Machine-learning estimates for materials that may not exist (not calculations):

Ta4W5In (#123) / ML-r2SCAN / interband part of Im ε(ω) at a photon energy of 1.25 eV 35.3
Be7V2Fe10Mo7Ru7 (#1) / ML-r2SCAN / energy of the lowest plasmon mode 16.7 eV
Rb2ScGaCl6 (#148) / ML-r²SCAN+rVV10 shifted to the HSE06 gap / E_onset (direct absorption, α = 10/μm) 4.03 eV
PdPtLi (#31) / ML-r2SCAN / single-crystal elastic constant C66 62.4 GPa